Machine-learning estimates for real and hypothetical materials (not simulated directly).

[ML-r²SCAN+rVV10] amorphous tungsten titanium hafnium boron oxide (W₀.₃₃Ti₀.₃₁Hf₀.₂₆B₀.₁O₂.₂₈) (remark: a learned potential made the glass): mass density ρm = 5.76 g/cc
[an ML model of a dielectric-dependent hybrid + SOC] AgTa₀.₅Nb₀.₅O₃/PbGeO₃ interface, pseudomorphic on CaTiO₃(001) (remark: this method failed a lab check): conduction band offset Ec(PbGeO₃) − Ec(AgTa₀.₅Nb₀.₅O₃) = -1.57 eV
[ML-r2SCAN] CaHf(AsO₄)₂ in C2/m, neutral vacant As site, under arsenic-rich conditions: ΔEf = 8.79 eV
[ML-r2SCAN] Ba₂Zn₂TeMo₃O₁₄ in P-1: electronic dielectric permittivity εel (r2SCAN meta-GGA) = 3.92